Surrogate-model predictions

compound  symmetry  case  method  migration barrier [eV]
4H-silicon carbide  P6$_{3}$mc  interstitial bismuth diffusion, singly positive  ML-predicted HSE06  2.83